Neural-network predictions for materials that may not exist (not simulated directly)

When triclinic lithium rubidium bromide LiRbBr₂ (P1, #1) is calculated with ML-HSE, the predicted minimum vertical gap between the valence and conduction bands is 5.52 eV.